Surrogate-model predictions

Within ML-r²SCAN+rVV10, the cubic Cu3Au (110)/tetragonal IrO2 (100) interface is found to have a separation work of 2.35 J/m².